Surrogate-model predictions

Within ML-HSE06, N on O's site next to interstitial Co in monoclinic HfO2 is found to have a binding energy (positive if they attract) (N_O(+5) + Co_i(+3) → N_O–Co_i(+8)) of -2.35 eV.